NaInTe2 [I-42d]
functional: ML-r2SCAN+rVV10
remark: without LO-TO splitting
ω_max(Γ): 194 cm⁻¹